Formula & Space group & Case & Method & Remark & Result \\
\hline
Ga2AsSb/amorphous B0.6Al0.4O1.5 interface & - & - & ML-r2SCAN with hybrid band edges & a learned potential made the glass; this method failed a lab check & conduction band offset (B0.6Al0.4O1.5 relative to Ga2AsSb) 3.91 eV \\
O6RbSrTa2(101) surface & P4/mmm & - & ML-r2SCAN+rVV10 & - & electron work function 2.38 eV \\
CdCe2Rh2 & Immm & - & ML-DFT (r2SCAN) & - & G 22.1 GPa \\
CrCuO8S2 & C2/m & - & ML-r2SCAN+U & without LO-TO splitting & highest phonon wavenumber at q = 0 (without LO–TO splitting) 1243 cm⁻¹ \\
Pd(111) bonded to Nb2C(0001) (anti-CdI2 structure) & - & - & ML-r2SCAN+rVV10 & this method failed a lab check & W_sep 5.41 J/m2 \\
Fe2MoO9Zn3 & C2/m & - & ML-r2SCAN+U & without LO-TO splitting & highest phonon wavenumber at q = 0 (without LO–TO splitting) 829 cm⁻¹ \\
interface of La0.5Y0.5Al0.5In0.5O3 with NaSbO3, (001) orientation, at the in-plane lattice constant of KNbO3 & - & - & an ML model of a dielectric-dependent hybrid + SOC & this method failed a lab check & valence-band offset (La0.5Y0.5Al0.5In0.5O3 minus NaSbO3) 0.39 eV \\
crystalline Ta3HfC4–amorphous HfO2 interface & - & - & ML-DFT (r2SCAN) & a learned potential made the glass & unrelaxed work of separation 2.02 J/m2 \\
amorphous Si60Ta32Mo8 oxide & - & - & an ML model of a learned potential & - & density 3.81 g/cm³ \\
ScSn2/GaN(000-1) stack & - & - & ML-r2SCAN with HSE06 band edges & this method failed a lab check & Schottky barrier Φ_n 0.44 eV \\
TiCu2Al/InGaAs2(001) stack & - & - & ML-DFT (r2SCAN) & - & interface energy per unit area 0.76 J/m2 \\
Cd4HgTe5 & I-4 & substitutional Li impurity at the Cd site (LiCd) & ML-hybrid DFT (HSE06) & further charges may be stable & acceptor level (0/-1) above E_v 0.03 eV \\